orthorhombic InBr (010) covered by tetragonal W5Si3 (100) by ML-r2SCAN+rVV10 with HSE06 band edges (remark: this method failed a lab check) → n-type Schottky barrier height 0.56 eV
Mg3HgTe4 (P-43m), Fe on Mg's site by an ML model of the study of a defect (r2SCAN+rVV10, against HSE06's band edges, with one trapped carrier's self-interaction removed) (remark: further charges may be stable) → formation energy of the defect with the Fermi level at mid-gap, under growth conditions that favour it 0.45 eV
CuNiAg2 (Amm2, #38) by ML-r²SCAN → enthalpy of formation 0.18 eV atom⁻¹
PdCuAu2 (Pmma) by ML-r²SCAN → Drude plasma frequency 6.57 eV
Ga3Am(BO3)4 (C2), (201) surface by ML-r²SCAN → E_surf 0.99 J/m2
Ag2MgO2 (I-42d), (110) surface, from the bulk band edges by ML-r²SCAN → valence band maximum below the vacuum level 5.25 eV
glassy Zn0.79P0.21O1.315 by ML-r2SCAN+rVV10 (remark: a learned potential made the glass) → E 79 GPa
NbPt2 contact to ZnTe (110) by ML-r²SCAN → areal energy density of the interface 1.22 J/m2
Pt2Zr3ScC2 (P3m1, #156) by ML-r²SCAN → Drude plasma frequency 3.34 eV
Al alloyed with Zr (T = 750 K) by ML-r²SCAN → ΔG_seg at grain boundaries -0.43 eV
cubic MnS (100) covered by hexagonal TaS2 (0001) by ML-r2SCAN+rVV10 with HSE06 band edges (remark: this method failed a lab check) → n-type Schottky barrier height 2.36 eV
CoCO3F (C2/c, #15) by ML-HSE → predicted electronic band gap 2.60 eV
UAg2Li2Te4 (C2/m, #12) by ML-r2SCAN+rVV10 → enthalpy of formation -0.76 eV atom⁻¹
α-Al, isolated Cr solute atom by ML-r²SCAN → solution energy relative to the elemental solute -0.38 eV
La5Ge2P2 (Cmce) by ML-r2SCAN+rVV10 → predicted electronic band gap 0.00 eV
Ti alloyed with Mn (T = 800 K) by ML-r²SCAN → ΔG_seg at grain boundaries -0.17 eV
Pt3Pb2O8 (C2/m, #12) by ML-r²SCAN → ε_elec from r2SCAN 7.16
glassy Ge21S37Se8Si34 by ML-r2SCAN with HSE06's shift (remark: a learned potential made the glass; this method failed a lab check) → predicted Tauc optical gap 1.48 eV
monoclinic Al2O3 (100) with a scheelite CaWO4 (112) overlayer by ML-r2SCAN+rVV10 with HSE06 band edges → band offset VBM(CaWO4) − VBM(Al2O3) -0.85 eV
glassy Si0.43Al0.25La0.18Mg0.14OxNy (N/(N+O) = 0.08) by ML-r2SCAN+rVV10 (remark: a learned potential made the glass) → mass per unit volume 3.59 g/cm3
Ca2Ba2Si2P4H3Cl7 (R3m, #160) by ML-r²SCAN → enthalpy of formation -1.68 eV atom⁻¹
interface of In0.5Ga0.5As0.375P0.625 with InxGa1−xP (x = 0.125) grown on GaAs(001) by ML-HSE06 with spin–orbit coupling (remark: this method failed a lab check) → band offset CBM(In0.125Ga0.875P) − CBM(In0.5Ga0.5As0.375P0.625) 0.17 eV
Au3Ir2Ni5Zn4 (P-4, #81) by ML-r2SCAN, from the Fermi surface → direction-averaged plasma frequency 3.48 eV
ML GaSe contacted by ZrTe2 by ML-r2SCAN+rVV10 with HSE06 band edges (remark: this method failed a lab check) → n-type Schottky barrier height 1.62 eV